crystal, space group, functional, result
monoclinic AuAlGa6, "C2/m, #12", ML-DFT (r2SCAN), width of hyperbolic range 0.000 eV
orthorhombic Y3Ni2Fe3, "Cmcm, #63", ML-DFT (r2SCAN), rms Fermi velocity 2.00 ×10⁵ m/s